formula, space group, theory, remark, result
Pnma HfSi(110) on I-42d AgInS2(101), -, ML-r2SCAN+rVV10 with HSE06 band edges, this method failed a lab check, hole barrier 1.31 eV
InGa2Al, Pmmm, ML-DFT (r2SCAN), -, elastic constant (C11) 80 GPa